{"compound": "Nd3O4F", "space_group": "R-3m, #166", "method": "ML-r2SCAN+rVV10", "crystal binding energy relative to isolated atoms [eV/atom]": 6.99}
{"compound": "melt-quenched amorphous Ga0.51Si0.41Al0.08O1.705", "method": "ML-r2SCAN+rVV10", "remark": "a learned potential made the glass", "average bond length [Å]": 1.776}
{"compound": "HfMnPb2O6", "space_group": "C2/m, #12", "method": "ML-r2SCAN", "Js [T]": 0.003}
{"compound": "GaPd6Sr2Ge", "space_group": "P3m1, #156", "method": "ML-r2SCAN", "crystal density [g/cm3]": 7.74}